Surrogate-model predictions for possibly hypothetical materials (not calculations)

ML-HSE06 predicts that aluminum vanadate (space group P3121) has a high-frequency dielectric constant of 2.67.
ML-HSE06 gives Li2Cu(SeO4)2 (space group P-1) a high-frequency dielectric constant of 2.77.
ML-r2SCAN predicts that potassium scandium tungstate (space group C2/m) has a high-frequency dielectric constant of 3.68.
ML-r2SCAN gives PaSbO5 (space group C2/c) an electronic contribution to the dielectric constant from r2SCAN of 4.29.
ML-r2SCAN predicts that Ba3Zr2Ir(BO3)6 (space group P-1) has an electronic contribution to the dielectric constant from r2SCAN of 3.69.
ML-HSE06 gives CrTl2LiF6 (space group Fm-3m) a high-frequency dielectric constant of 3.08.
ML-HSE06, on the structure from r²SCAN gives Sc3CuO6 (space group Imma) a high-frequency dielectric constant of 5.02.
ML-r2SCAN gives Ca7Zn7TeSe16 (space group P21/c) an electronic contribution to the dielectric constant from r2SCAN of 6.81.
ML-r2SCAN predicts that NbCu2NaO4 (space group Ama2) has a high-frequency dielectric constant of 4.65.
ML-r²SCAN and r²SCAN+rVV10 gives CuDy3SiSe7 (space group P63) a high-frequency dielectric constant of 7.99.
ML-r2SCAN predicts that lutetium titanate (space group Cmc21) has a high-frequency dielectric constant of 4.88.
ML-r2SCAN gives CuNa4KO2S (space group P4/mmm) a high-frequency dielectric constant of 3.12.
ML-r²SCAN+U and HSE06 predicts that WCrInO6 (space group P21) has a high-frequency dielectric constant of 5.00.
ML-r2SCAN predicts that YLi3F6 (space group P21/c) has an electronic contribution to the dielectric constant from r2SCAN of 2.11.
ML-r²SCAN and r²SCAN+rVV10 gives PtZrS4 (space group R-3m) a high-frequency dielectric constant of 9.9.
ML-HSE06 gives CdAl2S4 (space group Pc) a high-frequency dielectric constant of 4.50.
ML-r2SCAN predicts that BaRaB8O12F4 (space group C2/c) has a high-frequency dielectric constant of 2.39.
ML-HSE06 predicts that BeMg3O4 (space group Cm) has a high-frequency dielectric constant of 2.78.
ML-HSE06 gives SiTe3 (space group R3) a high-frequency dielectric constant of 10.1.
ML-r2SCAN predicts that InScB2O6 (space group R-3) has an electronic contribution to the dielectric constant from r2SCAN of 3.52.
ML-HSE06 predicts that Ba2BiFeO6 (space group Fm-3m) has a high-frequency dielectric constant of 5.72.
ML-PBE0 predicts that Na2MgThP2O12S (space group Cc) has a high-frequency dielectric constant of 2.53.
ML-HSE06 gives Cd2Nb2Mg5O10 (space group Cmc21) a high-frequency dielectric constant of 5.01.
ML-HSE06 predicts that Ge2MoWO6 (space group P4/mmm) has a high-frequency dielectric constant of 6.71.